The numbers that follow are not calculations or measurements: all are machine-learned estimates of what the specified method would give. Some random noise has been added.

Density functional theory with ML-estimated HSE06 puts the defect-pair binding energy (all species neutral, positive for attraction) for the Ag_i defect and H occupying one O site on neighbouring sites in litharge-type SnO at about 0.6 eV.
In this work, the pair binding energy (neutral charge states, negative if unbound) for the Co-on-Ca substitution with a vacancy on the Ca sublattice as its nearest neighbour in fluorite CaF2 at the ML-estimated HSE06 level is about 6.7 eV.
Method: ML-estimated HSE06; property: pair dissociation energy (energy needed to split the neutral pair into isolated neutral defects); structure: the Zr_Ge substitutional defect and the Ge monovacancy on neighbouring sites in GeO2 (P3121); value: 3.0 eV.
With the ML-estimated HSE06 functional, the incremental binding energy (separate cluster and interstitial minus the combined complex, all neutral) for the complex formed when the Cr_i defect joins the vacancy-centred B4V cluster in silicon works out to about 2.7 eV.
The binding energy for As occupying one O site immediately neighbouring Au substituting for Al in α-Al2O3 (remark: all defects neutral), according to ML-estimated HSE06, is 2.9 eV.
The ML-estimated HSE06 prediction for the pair binding energy (neutral charge states, negative if unbound) of substitutional Bi on the Si site next to the Sc_Ge substitutional defect in SiGe, ordered as zinc blende (the real alloy is random) is 1.8 eV.
Entry for an overlayer of Pd(001) on HfO2(210) (polar orthorhombic hafnia structure) with 1/2 ML of C at the buried interface (remark: not checked against measurements): ML-estimated r2SCAN relaxed work of separation = 0.7 J/m².
[ML-estimated HSE06] The complex binding energy (sum of the two neutral formation energies minus that of the neutral pair) for the nearest-neighbour configuration of Ag at a site normally held by Ge and Br substituting for Ge in SiGe, ordered as zinc blende (the real alloy is random) is about 1.9 eV.
Using ML-estimated HSE06, we find that the pair binding energy (neutral charge states, negative if unbound) for the Zr interstitial and one F atom in place of a host As atom on neighbouring sites in AlAs is about 1.37 eV.
This section concerns Au(111) on OsO2(110) (rutile structure) with S at 6.4 atoms per nm² where the two meet (remark: this method has passed no lab check, and failed one on pairs that react), whose relaxed work of adhesion in ML-estimated r2SCAN+rVV10 is about 0.74 J/m².
We consider the Ta(110)/rock salt-type NaCl(001) interface after the addition of 0.45 ML of Cl (remark: this method failed a lab check: a work of adhesion's change between two substrates), for which the ML-estimated r2SCAN+rVV10 interfacial work of separation is 0.3 J/m2.
